Estimated by a model fitted to DFT

{"formula": "monoclinic HfO2", "sg": "P21/c", "case": "Si on O's site next to interstitial N", "xc": "estimated HSE", "pairing energy (positive if bound) for (Si_O–N_i)⁵⁻ from Si_O²⁻ + N_i³⁻ [eV]": -0.71}
{"formula": "alpha-gallium(III) nitride", "case": "Mn_Ga-Cr_i associate", "xc": "ML-predicted HSE", "pairing energy (positive if bound) for Fermi level at the conduction band minimum [eV]": 1.08}
{"formula": "theta-Al2O3", "sg": "C2/m", "case": "Ga on Al's site next to interstitial C", "xc": "estimated HSE", "pairing energy (positive if bound) for neutral pair from neutral constituents [eV]": 0.03}
{"formula": "3C-silicon carbide", "sg": "F-43m, #216", "case": "N_C-Li_i associate", "xc": "ML-estimated HSE", "pairing energy (positive if bound) for Fermi level at the valence band maximum [eV]": -0.56}
{"formula": "diamond cubic Si", "sg": "Fd-3m", "case": "Ge on Si's site next to Sc on Si's site", "xc": "ML-estimated HSE", "pairing energy (positive if bound) for neutral pair from neutral constituents [eV]": 0.19}